Estimated by a model fitted to DFT

Q: What does ML-predicted r2SCAN+rVV10 give for Cr(100) (Im3̄m)/CuBSe₂(110) (I4̄2d) (remark: this method failed a lab check: work of separation)?
A: The work of interfacial separation is 2.54 J m-2.

Task: estimate the ML-predicted r2SCAN+rVV10 result for F-43m GaAs(111)A on F-43m GaP(111)B.
Answer: work of interfacial separation 2.51 J m-2

Task: estimate the ML-predicted r2SCAN+rVV10 result for LiAlSi(100) (F4̄3m)/CdGeAs₂(100) (I4̄2d).
Answer: work of interfacial separation 1.7 J m-2

Q: What does ML-predicted r2SCAN+rVV10 give for a La(111)/γ-LiAlO2-structured LiAlO₂(100) stack (remark: this method failed a lab check: a work of adhesion's change between two substrates)?
A: The work of separation (WoS) is 0.52 J m-2.

Task: estimate the ML-predicted r2SCAN+rVV10 result for P6/mmm AlB2(10-12) on P4/mbm V3B2(100).
Answer: work of interfacial separation 5.09 J m-2

Q: What does ML-predicted r2SCAN+rVV10 give for Nb₅Si₃(100) (I4/mcm)/Ni(100) (Fm3̄m)?
A: The work of interfacial separation is 4.9 J m-2.

Q: What does ML-predicted r2SCAN+rVV10 give for P63/mmc PtSn(10-10) on I4/mmm TaNi2(001)?
A: The work of interfacial separation is 2.95 J m-2.

Q: What does ML-predicted r2SCAN+rVV10 give for TiRe(111) (Pm3̄m)/Si(111) (Fd3̄m) (remark: this method failed a lab check: work of separation)?
A: The work of interfacial separation is 5.34 J m-2.

Q: What does ML-predicted r2SCAN+rVV10 give for Sr₂Si(100) (Pnma)/Rb₂PtC₂(112̄0) (P3̄m1)?
A: The work of interfacial separation is 0.74 J m-2.

Q: What does ML-predicted r2SCAN+rVV10 give for V₂C(110) (Pbcn)/Bi₂Ir₂O₇(110) (Fd3̄m)?
A: The work of interfacial separation is 5.3 J m-2.

Task: estimate the ML-predicted r2SCAN+rVV10 result for YAg(111) (Pm3̄m)/La(100) (Fm3̄m).
Answer: work of interfacial separation 1.89 J m-2

Task: estimate the ML-predicted r2SCAN+rVV10 result for Pm-3m TmAu(100) on Pbam Ti9Se2(010).
Answer: work of interfacial separation 2.6 J m-2

Task: estimate the ML-predicted r2SCAN+rVV10 result for W₂C(010) (Pbcn)/SrMnO₃(111) (Pm3̄m) (remark: this method failed a lab check: work of separation).
Answer: work of interfacial separation 3.49 J m-2

Task: estimate the ML-predicted r2SCAN+rVV10 result for SiO₂(100) (P4₁2₁2)/CaO(100) (Fm3̄m).
Answer: work of interfacial separation 2.34 J m-2

Task: estimate the ML-predicted r2SCAN+rVV10 result for NbIr₃(100) (Pm3̄m)/PbTiO₃(100) (Pm3̄m) (remark: this method failed a lab check: work of separation).
Answer: work of interfacial separation 3.39 J m-2

Task: estimate the ML-predicted r2SCAN+rVV10 result for Cr(110) (Im3̄m)/Li(110) (Im3̄m).
Answer: work of interfacial separation 2.19 J m-2